Throughout this document, values are a machine-learned model's estimates of what the named functional would produce, not calculations or measurements. Some random noise has been added.

[surrogate HSE06] The pair stabilization energy (energy saved by combining two neutral defects into a neutral complex) for the Co_Ga substitutional defect with one S atom in an interstitial position as its nearest neighbour in InGaZnO4 is 1.84 eV.
System: interstitial Sc at the interface between Ag and SiGe(001) (remark: an idealized interface); functional: surrogate r2SCAN; interfacial dopant segregation energy: -2.46 eV.
Using surrogate r2SCAN, we find that the minimum segregation energy (interface minus semiconductor interior, at the most favourable site) for interstitial Al at the interface of amorphous Hf0.6Mg0.4O1.6 on Si(001) (remark: an idealized interface; a learned potential made the glass) is about -1.9 eV.
For As substituting for Si at the plane of contact between Ni3Ge (Cu3Au type) and Si(111) (remark: an idealized interface), the dopant segregation energy expected from surrogate r2SCAN is -0.7 eV.
This section concerns monolayer WSe2 containing an adsorbed Ta atom and Cd on the W sublattice as nearest neighbours, whose association energy (energy released on pairing, with all species neutral) in surrogate HSE06 is 5.0 eV.
The entry for the Ag interstitial and interstitial F side by side in ZrSiO4 (I41/amd) records the surrogate HSE06 binding energy (separated minus paired, all defects neutral) as 4.6 eV.
The pair binding energy for the Mg-on-Si substitution as a nearest neighbour of one Cd atom in place of a host Si atom in SiGe (F-43m) (remark: all defects neutral), according to surrogate HSE06, is 0.36 eV.
Applied to W substituting for Ga directly beside the Au_i defect in GaSb, surrogate HSE06 gives the pair binding strength (energy by which the neutral pair lies below its separate neutral constituents) as 0.89 eV.
Our surrogate r2SCAN estimate of the relaxed separation work (lower of the values for leaving the impurity on the film or on the substrate) for the In(101)/N-ended ε-Fe2N-type Ta2N(-12-11) interface after the addition of 1.4e15 H atoms per square centimetre (remark: not checked against measurements) is 0.46 J/m2.
[surrogate HSE06] The association energy (energy released on pairing, with all species neutral) for the P_Si substitutional defect immediately neighbouring Zr at a site normally held by Si in SiGe (F-43m) is about 0.37 eV.
In surrogate HSE06, the binding energy (separated minus paired, all defects neutral) associated with interstitial Cu with a single Co interstitial as its nearest neighbour in InGaAs2 is 0.68 eV.
With surrogate HSE06, the binding energy (neutral pair relative to its separate neutral parts, positive if bound) for anatase TiO2 containing a single Ta interstitial and B on the Ti sublattice as nearest neighbours is 4.7 eV.
